Values estimated by a neural network for materials that may not exist (not simulated directly):

We ran ML-r2SCAN+U on PbCu6MnW8O32 (C2) and found that its rigidity modulus is 45.1 GPa.